Estimates, from a fitted model

Columns: ML-estimated band gap [eV]; ML-estimated formation enthalpy [eV/atom]; ML-estimated bulk modulus B [GPa]; ML-estimated melting point [K]
Al0.08Ga3.92As4Pb11I16 1.36, -0.52, 21, 730
Ni2SMoO7 2.70, -1.54, 70, 1224
Ce2AgBiSe5 0.93, -1.34, 56, 1464
monoclinic OsZnSr2O6 [P2_1/c] 0.88, -2.20, 160, 1721
CaSnSe3 [Pnma] 1.24, -1.12, 46, 1115
Sb8I1.95Cl0.05O11 2.59, -1.31, 30, 965
VO4 2.10, -1.52, 19, 459
In8CaS13 2.11, -0.88, 66, 1293